Within ML-HSE06+SOC, the interface of MgS0.4375Se0.5Te0.0625 with InP0.8125Sb0.1875, (001) orientation, at the in-plane lattice constant of Hg0.4375Mg0.5625Se (remark: this method failed a lab check) is found to have a ΔEc (InSb0.1875P0.8125 relative to MgS0.4375Se0.5Te0.0625) of -0.9 eV.

Within ML-HSE06+SOC, Al0.1875Ga0.8125P/GaAs on In0.25Ga0.75As(110) (remark: this method failed a lab check) is found to have a ΔEc (GaAs relative to Al0.1875Ga0.8125P) of -0.2 eV.

the interface of Al0.875In0.125Sb with InSb0.5P0.5, (001) orientation, at the in-plane lattice constant of InAs was studied in ML-HSE06+SOC (remark: this method failed a lab check), where its ΔEc (InP0.5Sb0.5 relative to In0.125Al0.875Sb) equals -0.8 eV.

Within ML-HSE06+SOC, the interface of AlSb0.6875As0.3125 with AlSb, (001) orientation, at the in-plane lattice constant of InP (remark: this method failed a lab check) is found to have a ΔEc (AlSb relative to AlAs0.3125Sb0.6875) of 0.0 eV.

the interface of Ga0.25In0.75As with Al0.0625In0.9375P, (001) orientation, at the in-plane lattice constant of InP was studied in ML-HSE06+SOC (remark: this method failed a lab check), where its ΔEc (In0.9375Al0.0625P relative to In0.75Ga0.25As) equals 0.5 eV.

Within ML-HSE06+SOC, the interface of Ga0.375In0.625As with AlAs, (001) orientation, at the in-plane lattice constant of InAs (remark: this method failed a lab check) is found to have a ΔEc (AlAs relative to In0.625Ga0.375As) of 0.8 eV.

Within ML-HSE06+SOC, Al0.625Ga0.375As/Si0.03125Ge0.96875 on Ge(110) (remark: this method failed a lab check) is found to have a ΔEc (Si0.03125Ge0.96875 relative to Al0.625Ga0.375As) of -0.2 eV.

In0.5Ga0.5As/GaAs0.625Sb0.375 on GaAs(001) was studied in ML-HSE06+SOC (remark: this method failed a lab check), where its ΔEc (GaAs0.625Sb0.375 relative to In0.5Ga0.5As) equals 0.5 eV.

AlAs0.9375P0.0625/Si0.125Ge0.875 on Ge(110) was studied in ML-HSE06+SOC (remark: this method failed a lab check), where its ΔEc (Si0.125Ge0.875 relative to AlAs0.9375P0.0625) equals 0.0 eV.

Within ML-HSE06+SOC, the interface of InP0.875As0.125 with In0.5625Ga0.4375As0.0625P0.9375, (001) orientation, at the in-plane lattice constant of InP (remark: this method failed a lab check) is found to have a ΔEc (In0.5625Ga0.4375As0.0625P0.9375 relative to InAs0.125P0.875) of 0.2 eV.

the interface of Ga0.125Al0.875N with In0.125Al0.3125Ga0.5625N, (0001) orientation, at the in-plane lattice constant of AlN was studied in ML-HSE06+SOC (remark: this method failed a lab check), where its ΔEc (In0.125Al0.3125Ga0.5625N relative to Al0.875Ga0.125N) equals -1.3 eV.

Within ML-HSE06+SOC, the interface of AlSb0.875As0.125 with AlSb0.5625As0.4375, (001) orientation, at the in-plane lattice constant of InAs (remark: this method failed a lab check) is found to have a ΔEc (AlAs0.4375Sb0.5625 relative to AlAs0.125Sb0.875) of -0.2 eV.